Surrogate-model predictions for materials that may not exist (not first-principles results):

Formula  Theory  Remark  VBO (first layer − the second layer) [eV]
GaAs0.5Sb0.5/GaSb on a (001) InP substrate  ML-HSE06 with spin–orbit coupling  this method failed a lab check  -0.5
InAs0.625P0.375/Hg0.4375Cd0.5625S on a (001) GaAs substrate  ML-HSE06 with spin–orbit coupling  this method failed a lab check  1.0
InAs/MgS0.3125Se0.6875 on InP(001)  ML-HSE06 with spin–orbit coupling  this method failed a lab check  2.0
Al0.1875Ga0.8125N/In0.25Al0.6875Ga0.0625N on a (0001) AlN substrate  ML-HSE06 with spin–orbit coupling  this method failed a lab check  0.0
In0.3125Ga0.6875As/In0.8125Al0.125Ga0.0625As0.875Sb0.125 on a (001) ZnS substrate  ML-HSE06 with spin–orbit coupling  this method failed a lab check  -0.3
InAs/Hg0.4375Cd0.5625S0.5625Se0.4375 on Zn0.75Cd0.25Te(001)  ML-HSE06 with spin–orbit coupling  this method failed a lab check  0.6
In0.25Ga0.75As0.25Sb0.75/GaAs0.0625Sb0.9375 on a (001) InP substrate  ML-HSE06 with spin–orbit coupling  this method failed a lab check  -0.1
Si0.5Ge0.5/GaSb on a (110) InP substrate  ML-HSE06 with spin–orbit coupling  this method failed a lab check  -0.5
Si0.0625Ge0.9375/Si0.78125Ge0.21875 on Si0.25Ge0.75(110)  ML-HSE06 with spin–orbit coupling  this method failed a lab check  0.5
In0.9375Al0.0625As0.9375Sb0.0625/AlAs0.1875Sb0.8125 on a (001) GaAs0.0625Sb0.9375 substrate  ML-HSE06 with spin–orbit coupling  this method failed a lab check  -0.1
Zn0.75Mg0.25S0.8125Te0.1875/Ge on a (001) Ge substrate  ML-HSE06 with spin–orbit coupling  this method failed a lab check  -1.6
Zn0.8125Cd0.125Mg0.0625S0.3125Te0.6875/InP on a (110) Hg0.25Mg0.75Se substrate  ML-HSE06 with spin–orbit coupling  this method failed a lab check  0.1
In0.625Ga0.375Sb/In0.5Al0.25Ga0.25Sb on a (001) GaSb substrate  ML-HSE06 with spin–orbit coupling  this method failed a lab check  0.2
In0.25Al0.3125Ga0.4375As/InP on a (001) GaP0.5Sb0.5 substrate  ML-HSE06 with spin–orbit coupling  this method failed a lab check  0.2
InP/In0.6875Al0.3125As0.125P0.875 on a (001) InP substrate  ML-HSE06 with spin–orbit coupling  this method failed a lab check  0.0
AlAs0.5P0.5/AlAs0.5625P0.4375 on a (001) AlAs0.5P0.5 substrate  ML-HSE06 with spin–orbit coupling  this method failed a lab check  0.0